Surrogate-model predictions

Within ML-predicted r2SCAN, Te(O) diffusing via V(O) with charge +2 in LiTaO3 [R3c] (rhombohedral) is found to have a hopping barrier for long-range diffusion of 2.83 eV.
A complex of Cd substituting for Zr and Si at a site normally held by Zr at nearest-neighbour separation in monoclinic ZrO2 was studied in ML-HSE06 (remark: shallow levels aren't counted), where its transition level below conduction band (-2/-3) equals 0.08 eV.
Within ML-estimated r2SCAN, the -2 state of Sr_Ga + V_Ga complex in GaSb (zinc-blende) is found to have a migration barrier of 2.12 eV.
Within ML-predicted HSE06, the Ga_Al-La_Al complex in alpha-Al2O3 [R-3c] is found to have a binding energy for E_F pinned at mid-gap of 0.1 eV.
An Al atom occupying a La site paired with As in place of one La atom in hexagonal La2O3 was studied in ML-HSE06, where its complex binding energy, Al_La(0) + As_La(-4) → Al_La–As_La(-4) equals 0.42 eV.
One Br atom in place of a host Si atom with the N-on-C substitution as its nearest neighbour in 4H-SiC [P63mc] was studied in ML-HSE06, where its binding energy (positive if they attract) (Br_Si(+2) + N_C(+1) → Br_Si–N_C(+3)) equals -0.67 eV.
Within estimated HSE06, a vacant Al site directly beside a single Al vacancy in wurtzite AlN is found to have a defect-pair binding energy for v_Al(-2) + v_Al(-2) → v_Al–v_Al(-4) of -1.03 eV.
Within ML-HSE06, the Ag_Si-Hf_Si complex in β-Si3N4 (remark: shallow levels aren't counted) is found to have a transition level above valence band (+1/0) of 0.13 eV.
Within ML-HSE06, a complex of Cd on the Hf site and In at a Hf site in monoclinic HfO2 [P21/c] is found to have a reaction energy gain for Cd_Hf(-2) + In_Hf(-1) → Cd_Hf–In_Hf(-3) of -0.32 eV.
A Mn_i interstitial beside Re at a Ga site in β-Ga2O3 was studied in ML-estimated HSE06, where its binding energy of the neutral pair equals 0.59 eV.
Within ML-estimated HSE06, interstitial Sn in charge state +4 in garnet Y3Al5O12 is found to have an energy barrier for diffusion (excluding formation) of 1.67 eV.
Within ML-HSE06, Ge on C's site next to interstitial O in diamond is found to have a complex binding energy with E_F at the valence band's top of 0.27 eV.